Surrogate-model predictions

When the As_O-V_O pair [+1] in SnO2 (rutile) is calculated with ML-estimated r2SCAN, the long-range migration barrier is 2.56 eV.
We ran estimated HSE06 on Ti on the Zn site beside C in place of one Zn atom in B4 ZnO and found that its pair binding energy (C_Zn(0) + Ti_Zn(+2) → C_Zn–Ti_Zn(+2)) is 0.74 eV.
We ran surrogate HSE06 on the F_O-Sn_Zr complex in monoclinic ZrO2 and found that its binding energy (positive if they attract) (Fermi level at the host's own trapped hole's level) is -0.07 eV.
When Al on the Ti sublattice directly beside the Ni_i defect in anatase TiO2 in I41/amd is calculated with ML-estimated HSE06 (remark: shallow levels aren't counted), the location of ε(+1/0) above the valence band edge is 2.52 eV.
We ran ML-predicted HSE06 on the 1NN complex of substitutional Ca on the La site with an interstitial Cr atom in rhombohedral LaAlO3 (remark: shallow levels aren't counted) and found that its +3/+2 level, VBM-referenced is 0.86 eV.
When Nb on Al's site next to Nb on Al's site in wurtzite AlN in P63mc is calculated with ML-estimated HSE06 (remark: shallow levels aren't counted), the ε(0/-1) referenced to the valence band edge is 5.01 eV.
We ran ML-estimated r2SCAN on palladium migration by the interstitial mechanism in SnO in P4/nmm (tetragonal, charge +2) and found that its migration enthalpy is 0.88 eV.
When Cu on Hf's site next to Ta on Hf's site in Hf0.5Zr0.5O2 in hafnia's polar orthorhombic form, with Hf and Zr in alternate (001) planes is calculated with ML-predicted HSE06 (remark: shallow levels aren't counted), the location of ε(+2/+1) above the valence band edge is 0.46 eV.
When a complex of gallium on the yttrium site and germanium in place of one yttrium atom in cubic Y2O3 is calculated with ML-predicted HSE06, the binding energy of the +2 complex is 0.52 eV.
When a S_P substitution beside As replacing an In atom in zinc-blende InP is calculated with ML-estimated HSE06, the binding energy (positive if they attract) (As_In(0) + S_P(+1) → As_In–S_P(+1)) is 0.71 eV.
We ran estimated HSE06 on a complex of Zn at a site normally held by B and one Sc atom in place of a host B atom at nearest-neighbour separation in BN in F-43m and found that its charge-conserving binding energy for Sc_B(0) + Zn_B(-1) → Sc_B–Zn_B(-1) is -0.19 eV.
We ran ML-predicted HSE06 on B on Ge's site next to C on O's site in rutile GeO2 (remark: shallow levels aren't counted) and found that its transition level above valence band (+1/-1) is 2.73 eV.
We ran ML-predicted HSE06 on In on Al's site next to Mg on Al's site in sapphire (Al2O3) (remark: shallow levels aren't counted) and found that its transition level above valence band (0/-1) is 0.83 eV.
When Zn at a site normally held by Ga directly beside Re occupying one Zn site in InGaZnO4 in P2/m (an ordered alloy) is calculated with ML-estimated HSE06 (remark: shallow levels aren't counted), the +2/+1 charge-state transition energy above the VBM is 1.98 eV.
We ran surrogate HSE06 on C substituting for O with the Te_O substitutional defect as its nearest neighbour in α-quartz SiO2 and found that its energy lowering upon pairing, C_O(0) + Te_O(0) → C_O–Te_O(0) is 1.6 eV.
We ran estimated HSE06 on the Al_C-Pd_C complex in C in Fd-3m and found that its binding energy (positive if they attract) (between neutral defects) is 3.03 eV.
We ran estimated HSE06 on Ga on As's site next to Mn on Ga's site in zinc-blende GaAs and found that its binding energy associated with Ga_As(0) + Mn_Ga(-1) → Ga_As–Mn_Ga(-1) is 0.93 eV.
We ran ML-predicted HSE06 on the H interstitial directly beside Ca at a site normally held by Hf in polar orthorhombic HfO2 in Pca21 (remark: shallow levels aren't counted) and found that its (+1/-1) level measured from the valence band maximum is 0.98 eV.
When a nearest-neighbor pair of a Li atom at an interstitial site and Te at a Ge site in diamond-cubic Ge in Fd-3m is calculated with surrogate HSE06, the pair binding energy at total charge +3 is -0.56 eV.
When a Ni interstitial beside an extra, interstitial Ga atom in beta-Ga2O3 in C2/m is calculated with ML-estimated HSE06, the binding energy with pair and constituents neutral is 0.42 eV.
When S on the N site paired with a F_i interstitial in wurtzite GaN is calculated with ML-HSE06, the equilibrium binding energy at mid-gap is 0.67 eV.
When a Na_Si substitution next to a Ni_i interstitial in 4H-SiC is calculated with ML-predicted HSE06, the binding energy for E_F pinned at the conduction band's bottom is 0.73 eV.
When one Si atom in place of a host Al atom with N occupying one As site as its nearest neighbour in cubic AlAs is calculated with estimated HSE06, the binding energy associated with N_As(0) + Si_Al(+1) → N_As–Si_Al(+1) is -0.12 eV.
We ran ML-predicted HSE06 on a vacancy left by a missing Si atom in the first coordination shell of substitutional Fe on the Si site in orthorhombic Si2N2O (remark: shallow levels aren't counted) and found that its position of the -2/-3 level above the VBM is 3.31 eV.